These calculated values have been blurred a little, so none is exact

Formula; Symmetry; Case; Theory; Result
4H-SiC; P63mc; vanadium (V, which isn't a vacancy) on Si's site next to interstitial C; approximate HSE06; (0/+) donor level above the valence band 1.53 eV
Si2N2O; Cmc21; vacancy of O next to a vacancy of O; approximate HSE06; 0/-1 ionization level above the VBM 5.28 eV